Predictions of a model fitted to DFT

compound & space group & method & remark & result \\
\hline
glassy In0.63Si0.25Ga0.12Ox & - & ML-r2SCAN+rVV10 & a learned potential made the glass & mass density 5.57 g/cm^3 \\
arsenene monolayer/W(110) interface & - & ML-r2SCAN+rVV10 with HSE06 band edges & this method failed a lab check & barrier height ΦBn 0.88 eV \\
TiSi2(001) [Cmcm] on hexagonal Si3N4(10-10) & - & ML-r2SCAN+rVV10 with HSE06 band edges & this method failed a lab check & barrier height ΦBn 3.47 eV \\
K dissolved in Ni at 450 K & - & ML-r²SCAN & - & Gibbs energy of GB segregation -2.03 eV \\
Pt2Mo & P-3m1, no. 164 & ML-r²SCAN & - & ħω_p 6.96 eV \\
ScBi2LaO6 & R3, no. 146 & ML-r²SCAN & - & εs 35.7 \\
BaCa2MoO6 & R-3 & ML-r²SCAN & - & shear modulus G 38.1 GPa \\
Al0.6875Ga0.3125As0.5625Sb0.4375/Al0.6875Ga0.3125As0.9375P0.0625 heterojunction, coherently strained to (001)-oriented InP & - & ML-HSE06 + SOC & this method failed a lab check & ΔEc (Al0.6875Ga0.3125As0.9375P0.0625 relative to Al0.6875Ga0.3125As0.5625Sb0.4375) -0.30 eV \\
I dissolved in Ir at 850 K & - & ML-r²SCAN & - & Gibbs energy of GB segregation -1.76 eV \\
Nb3Th7 & Fmmm, no. 69 & ML-r²SCAN & - & ħω_p 4.11 eV \\
NaSbO3/CaZrO3 heterojunction, coherently strained to (001)-oriented PbTiO3 & - & an ML model of a dielectric-dependent hybrid + SOC & this method failed a lab check & ΔEc (CaZrO3 relative to NaSbO3) 3.42 eV \\
SrBi2Te4 & R-3m & ML-HSE06+D3 & without LO-TO splitting & maximum zone-center phonon frequency (no LO-TO splitting) 162 cm^-1 \\